# Values estimated by a neural network for materials that may not exist

Task: estimate the ML-r2SCAN+rVV10 result for AgSr₃Bi (P2₁/m, no. 11).
Answer: imaginary part of the interband dielectric function at 3 eV 7.9

Task: estimate the ML-r2SCAN meta-GGA result for Pd₃PtAg (Cmcm, no. 63).
Answer: imaginary part of the interband dielectric function at 3 eV 10.3

Task: estimate the ML-r2SCAN meta-GGA result for TbAuIn₂ (Cmcm, no. 63).
Answer: imaginary part of the interband dielectric function at 3 eV 17.3

Task: estimate the ML-r2SCAN meta-GGA result for Sc₂Al₂₁V₂Pt₂ (R3, no. 146).
Answer: imaginary part of the interband dielectric function at 3 eV 22.3